Surrogate-model predictions

compound & symmetry & case & functional & remark & result \\
\hline
diamond-cubic Ge & Fd-3m & Ga on Ge's site next to Te on Ge's site & ML-estimated HSE06 hybrid DFT & - & complex binding energy for Ga$_{\mathrm{Ge}}$ (q = -1) + Te$_{\mathrm{Ge}}$ (q = +2) → (Ga$_{\mathrm{Ge}}$-Te$_{\mathrm{Ge}}$) (q = +1) (positive if bound) 0.83 eV \\
zinc-blende SiC & - & defect pair of a Na dopant on a C site and a S dopant on a C site (NaC–SC) & surrogate HSE06 hybrid DFT & - & complex binding energy for Na$_{\mathrm{C}}$ (q = +1) + S$_{\mathrm{C}}$ (q = +2) → (Na$_{\mathrm{C}}$-S$_{\mathrm{C}}$) (q = +3) (positive if bound) -0.24 eV \\
InP & - & defect pair of a Sb dopant on an In site and a vacancy on the P sublattice (SbIn–VP) & ML-estimated HSE06 hybrid DFT & shallow levels aren't counted & double donor level (2+/+) below E$_{c}$ 0.92 eV \\
β-Ga$_{2}$O$_{3}$ & - & defect pair of a Se dopant on an O site and a vacancy on the O sublattice (SeO–VO) & ML-estimated HSE06 hybrid DFT & shallow levels aren't counted & transition level (4+/2+) below E$_{c}$ 3.32 eV \\
monoclinic HfO2 & P21/c & Se on O's site next to Zr on Hf's site & ML-estimated HSE06 hybrid DFT & - & complex binding energy for Se$_{\mathrm{O}}$ (q = +6) + Zr$_{\mathrm{Hf}}$ (q = 0) → (Se$_{\mathrm{O}}$-Zr$_{\mathrm{Hf}}$) (q = +6) (positive if bound) -0.06 eV \\
YOF & R-3m & Mn–vacancy pair moving on the Y sublattice, rhombohedral, q=-1 & estimated r2SCAN meta-GGA & - & migration barrier 3.22 eV \\
zinc-blende Si$_{0.5}$Ge$_{0.5}$ & - & defect pair of an Al dopant on a Ge site and a vacancy on the Ge sublattice (AlGe–VGe), compositionally ordered alloy & estimated HSE06 hybrid DFT & shallow levels aren't counted & acceptor level (0/−) above E$_{v}$ 0.23 eV \\
monoclinic InGaZnO$_{4}$ & P2/m & defect pair of a Mg dopant on a Ga site and a Sb dopant on a Zn site (MgGa–SbZn), compositionally ordered alloy & ML-estimated HSE06 hybrid DFT & - & complex binding energy for Mg$_{\mathrm{Ga}}$ (q = -1) + Sb$_{\mathrm{Zn}}$ (q = +2) → (Mg$_{\mathrm{Ga}}$-Sb$_{\mathrm{Zn}}$) (q = +1) (positive if bound) 0.75 eV \\